| Crystal | Method | Remark | Work of separation [J/m²] |
|---|---|---|---|
| film of SrH2 (001) on CdSnP2 (100) | ML-r²SCAN+rVV10 | this method failed a lab check | 0.9 |
| film of NaTmS2 (10-14) on Al2TiO5 (010) | ML-r²SCAN+rVV10 | this method failed a lab check | 0.7 |
| film of Zr (0001) on Ag2CdGeSe4 (001) [I-42m] | ML-r²SCAN+rVV10 | this method failed a lab check | 2.8 |
| P21/m TaSe3(10-1) on P63/mmc WS2(0001) | ML-r²SCAN+rVV10 | this method failed a lab check | 0.3 |
| film of Pt (100) on Cs2HgO2 (110), lattice match 3 | ML-r²SCAN+rVV10 | this method failed a lab check | 1.2 |
| film of Mo5Si3 (100) on BeSiN2 (010) | ML-r²SCAN+rVV10 | this method failed a lab check | 2.4 |
| film of rhombohedral Al2O3 (01-12) on CaMg2Sb2 (10-11) | ML-r²SCAN+rVV10 | this method failed a lab check | 0.9 |
| film of AlF3 (01-12) on BaSnO3 (100) | ML-r²SCAN+rVV10 | this method failed a lab check | 0.8 |
| film of CoPt (101) on LaScO3 (001) | ML-r²SCAN+rVV10 | this method failed a lab check | 1.8 |
| film of CaH2 (001) on ScAl3N4 (010) [wurtzite (11-20)], lattice match 2 | ML-r²SCAN+rVV10 | this method failed a lab check | 1.5 |
| film of AlSb (110) on InBi (001) | ML-r²SCAN+rVV10 | this method failed a lab check | 0.4 |
| film of orthorhombic BaTiO3 (100) on YNbO4 (110) | ML-r²SCAN+rVV10 | this method failed a lab check | 1.8 |
| film of monoclinic HfO2 (10-1) on Ca4Sb2O (001) | ML-r²SCAN+rVV10 | this method failed a lab check | 1.1 |
| film of AgScO2 (11-20) on InSe (0001) [P6_3/mmc] | ML-r²SCAN+rVV10 | this method failed a lab check | 0.4 |
| film of TiSi2 (001) [Fddd] on BiPO4 (10-10) | ML-r²SCAN+rVV10 | this method failed a lab check | 1.2 |
| film of hexagonal C (0001) on Hf (0001), lattice match 3 | ML-r²SCAN+rVV10 | this method failed a lab check | 1.6 |
| film of Ba3SnO (100) on CuAlS2 (110) | ML-r²SCAN+rVV10 | this method failed a lab check | 1.3 |
| P42/mnm V8N(100) on C2/m Al2O3(100) | ML-r²SCAN+rVV10 | this method failed a lab check | 1.4 |
| film of Ir (100) on BaZnF4 (110) | ML-r²SCAN+rVV10 | this method failed a lab check | 0.9 |
| Fm-3m VH2(111) on Fd-3m Ge(110) | ML-r²SCAN+rVV10 | this method failed a lab check | 1.4 |
| Pm-3m NiAl(110) on C2/m Nb2Se(001) | ML-r²SCAN+rVV10 | this method failed a lab check | 1.5 |
| film of Ba2PCl (0001) on Ge (100), lattice match 2 | ML-r²SCAN+rVV10 | this method failed a lab check | 0.7 |
| P-4m2 InGaP2(100) [zincblende (110)] on Pa-3 FeS2(100) | ML-r²SCAN+rVV10 | this method failed a lab check | 1.0 |
| film of AgScO2 (01-12) on BaPdS2 (010) | ML-r²SCAN+rVV10 | this method failed a lab check | 0.7 |